Machine-learning estimates, not calculations

At the surrogate r2SCAN level, interstitial H atoms [-1] in InGaAs2 in P-4m2 (ordered zinc-blende) shows an activation energy for migration of 0.72 eV.
At the ML-predicted r2SCAN level, Nb migration by the interstitial mechanism in AlAs in F-43m (zinc-blende, charge +1) shows a migration barrier of 1.66 eV.
At the ML-estimated HSE06 level, H on interstitial sites in the -1 charge state in TiO2 in P42/mnm (rutile) shows an energy barrier for diffusion (excluding formation) of 0.85 eV.
According to ML-predicted r2SCAN, Ti on C moving with a neighbouring V_C [-2] in SiC in F-43m (3C) has a migration barrier of 4.7 eV.
According to ML-estimated HSE06, Fe migration by the interstitial mechanism in In2O3 in Ia-3 (bixbyite, charge +4) has an activation energy for migration of 1.19 eV.
At the ML-estimated r2SCAN level, As interstitial carrying total charge -1 in YOF (rhombohedral) shows a migration barrier of 1.16 eV.